Task: estimate the ML-r²SCAN with HSE06's shift result for amorphous As44Ge4Sb6Te46 (remark: a learned potential made the glass; this method failed a lab check).
Answer: predicted Tauc optical gap 0.66 eV